Machine-learning estimates for possibly hypothetical materials:

ML-r²SCAN gives a neutral Fe vacancy (V_Fe) in Fe5Ge in P-3m1 a vacancy-induced Δμ_tot of -2.040 Bohr magnetons.

ML-r²SCAN+rVV10 predicts that a neutral Ba vacancy in Ba2Ge in Pnma has a vacancy-induced Δμ_tot of 0.000 Bohr magnetons.

ML-r²SCAN gives a neutral Ba vacancy (V_Ba) in Al4Am2Y2Ba2S13 in P4/nmm a vacancy-induced Δμ_tot of -0.891 Bohr magnetons.

ML-r²SCAN gives a neutral Pt vacancy (V_Pt) in Pt5Ag7 in P2 a vacancy-induced Δμ_tot of 0.003 Bohr magnetons.

ML-r²SCAN predicts that a neutral Ti vacancy in TiCuSi in Pnma has a vacancy-induced Δμ_tot of 0.003 Bohr magnetons.

ML-r²SCAN predicts that a neutral Al vacancy (V_Al) in Al2RhPa in P21/m has a vacancy-induced Δμ_tot of 0.008 Bohr magnetons.

ML-r²SCAN+U predicts that a neutral O vacancy in RaNpO4 in Pbcm has a vacancy-induced Δμ_tot of 0.035 Bohr magnetons.

ML-r²SCAN gives a neutral Zn vacancy in SbTc2Zn6 in P42/mnm a vacancy-induced Δμ_tot of 0.006 Bohr magnetons.

ML-r²SCAN gives a neutral O vacancy (V_O) in Gd2SmNdO6 in P-1 (remark: 4f moments left out) a vacancy-induced Δμ_tot of 0.000 Bohr magnetons.

ML-r²SCAN gives a neutral Cu vacancy (V_Cu) in Au12Cu6Li in R-3 a vacancy-induced Δμ_tot of 0.001 Bohr magnetons.

ML-r²SCAN gives a neutral N vacancy (V_N) in Co2Nb4Zr2N5 in I4mm a vacancy-induced Δμ_tot of 0.009 Bohr magnetons.

ML-r²SCAN gives a neutral Ti vacancy in Sc5Hf3Ti8 in R-3m a vacancy-induced Δμ_tot of 1.074 Bohr magnetons.

ML-r²SCAN gives a neutral Co vacancy (Vac_Co) in Cu3Co4VAl3 in P42/mmc a vacancy-induced Δμ_tot of 1.563 Bohr magnetons.

ML-r²SCAN predicts that a neutral O vacancy (V_O) in TiHfSiO6 in P21212 has a vacancy-induced Δμ_tot of 0.012 Bohr magnetons.

ML-r²SCAN gives a neutral Cu vacancy (V_Cu) in AuSnCuAl in Immm a vacancy-induced Δμ_tot of 0.001 Bohr magnetons.

ML-r²SCAN predicts that a neutral O vacancy (V_O) in CuAgO2 in Pmmm has a vacancy-induced Δμ_tot of 0.002 Bohr magnetons.

ML-r²SCAN gives a neutral Mn vacancy (V_Mn) in GaMnTa in Pnma a vacancy-induced Δμ_tot of 3.395 Bohr magnetons.

ML-r²SCAN gives a neutral Ge vacancy (V_Ge) in YGe in Cmcm a vacancy-induced Δμ_tot of 0.000 Bohr magnetons.

ML-r²SCAN+rVV10 gives a neutral S vacancy in Cs8Te3Se2S4O3 in P21/m a vacancy-induced Δμ_tot of -0.006 Bohr magnetons.

ML-r²SCAN+U gives a neutral O vacancy in YMnNbO6 in Pna21 a vacancy-induced Δμ_tot of 0.309 Bohr magnetons.

ML-r²SCAN predicts that a neutral O vacancy (V_O) in Pb3Pd4Ca8O20 in Cm has a vacancy-induced Δμ_tot of -0.001 Bohr magnetons.

ML-r²SCAN gives a neutral C vacancy (V_C) in Ta2Zr3C5 in R-3m a vacancy-induced Δμ_tot of -0.001 Bohr magnetons.

ML-r²SCAN gives a neutral C vacancy (V_C) in Co4ScC4 in I4/m a vacancy-induced Δμ_tot of 0.015 Bohr magnetons.

ML-r²SCAN+rVV10 gives a neutral As vacancy in Sr4LaBiAs4 in I4/m a vacancy-induced Δμ_tot of 0.003 Bohr magnetons.

ML-r²SCAN gives a neutral Al vacancy (V_Al) in Al4Sc4Sr3 in Immm a vacancy-induced Δμ_tot of 0.012 Bohr magnetons.

ML-r²SCAN predicts that a neutral Fe vacancy (V_Fe) in FeLa3Si5 in Imma has a vacancy-induced Δμ_tot of 1.962 Bohr magnetons.

ML-r²SCAN gives a neutral Ba vacancy (V_Ba) in BaGeSn in Pnma a vacancy-induced Δμ_tot of 0.003 Bohr magnetons.

ML-r²SCAN+U predicts that a neutral O vacancy (V_O) in FeLaTeO6 in P-31c has a vacancy-induced Δμ_tot of 0.002 Bohr magnetons.

ML-r²SCAN gives a neutral Pd vacancy (V_Pd) in Pd4Hg8Sn3In2Ba4 in R3m a vacancy-induced Δμ_tot of 0.002 Bohr magnetons.

ML-r²SCAN predicts that a neutral Mg vacancy (V_Mg) in Be2MgH6 in P21 has a vacancy-induced Δμ_tot of 0.026 Bohr magnetons.

ML-r²SCAN gives a neutral S vacancy (V_S) in Ga3In2P3S3 in Pmm2 a vacancy-induced Δμ_tot of 0.002 Bohr magnetons.

ML-r²SCAN gives a neutral Ag vacancy (V_Ag) in Ag40Ti39Pt in I4 a vacancy-induced Δμ_tot of 0.015 Bohr magnetons.